Surrogate-model predictions

I4/mcm BaTe2(112) on F-43m ZnSe(110)
functional: estimated r²SCAN+rVV10
work of separation (WoS): 0.5 J/m²

RuAl(100) with a HfGe₂(010) overlayer
functional: estimated r²SCAN+rVV10
work of separation (WoS): 4.8 J/m²